Estimates for ideal, clean interfaces

R-3m RbLuSe2(0001) on F-43m InP(111)A; ML-r2SCAN+rVV10; work of separation 0.32 J/m^2
iridium(111) in contact with zinc tungstate (010); ML-r2SCAN+rVV10 (remark: this method failed a lab check: a work of adhesion's change between two substrates); work of separation 1.03 J/m^2
V(110) on Sr-ended SrZrO3(010) (orthorhombic perovskite structure); ML-r2SCAN+rVV10 (remark: this method failed a lab check: a work of adhesion's change between two substrates); work of separation 1.47 J/m^2
P4/mmm Sr2Nb5O9(001) on Pm-3m BaSnO3(100); ML-r2SCAN+rVV10 (remark: this method failed a lab check: work of separation); work of separation 3.37 J/m^2
Fd-3m cobalt aluminate (100)/Fm-3m lithium fluoride (100); ML-r2SCAN+rVV10; work of separation 0.69 J/m^2
F-43m InSb(100) on Fm-3m K2Se(111); ML-r2SCAN+rVV10; work of separation 0.46 J/m^2
F-43m indium phosphide (110)/F-43m cadmium telluride (110); ML-r2SCAN+rVV10; work of separation 0.51 J/m^2
rhodium(111) in contact with tin dioxide (100); ML-r2SCAN+rVV10 (remark: this method failed a lab check: a work of adhesion's change between two substrates); work of separation 1.68 J/m^2
Fm-3m scandium monosulfide (100)/Fm-3m cobalt(100); ML-r2SCAN+rVV10; work of separation 2.11 J/m^2
Ce(111) on TiB(210) (FeB structure); ML-r2SCAN+rVV10 (remark: this method has passed no lab check, and failed one on pairs that react); work of separation 3.03 J/m^2
P3121 Se(10-10) on F-43m InAs(111)A; ML-r2SCAN+rVV10; work of separation 0.78 J/m^2
Fd-3m YNi2(111)/Pm-3m ruthenium aluminide (100); ML-r2SCAN+rVV10; work of separation 4.28 J/m^2